| crystal | symmetry | functional | predicted E_gap [eV] |
|---|---|---|---|
| ScZn6Ga3O12 | R3m | ML-hybrid DFT (HSE06) | 3.25 |